Crystal; Symmetry; Method; Reflectance (650 nm) [%]
Mo₂Ta₆Ga; C2/m; ML-r²SCAN; 58.7
V₈SrS₁₆; P3̄m1; ML-r2SCAN+rVV10; 34.6
YPt2AuPd; P4/nmm; ML-r²SCAN; 55.9
GdScSe2; R-3m; ML-r2SCAN+rVV10; 63.3